compound	space group	theory	mass density [g/cm³]
ZnHf6N3	P21/m	ML-r2SCAN	12.8
LaGaSiGeO7	P-1	ML-r2SCAN	5.27
Ag2BaSiSe4	Pmn21	ML-r2SCAN+rVV10	5.48
TlTeBr4Cl3F	P1	ML-r2SCAN	4.09
CaMg2Y2	P4/mmm	ML-r2SCAN	2.88
BaCa3S4	P63/mmc	ML-r2SCAN+rVV10	3.17
Ni2Pt6Ge	C2/m	ML-r2SCAN	17.5
SIr4Sb8	P2/m	ML-r2SCAN+rVV10	10.1
MnHg2At6	P-31m	ML-r2SCAN+U+rVV10	7.90
Na9K3BiNb3O16	Pna21	ML-r2SCANh	3.66
Rb3TaO4	Pnma	ML-HSE06	4.57
ScVCP	P-6m2	ML-r2SCAN	4.45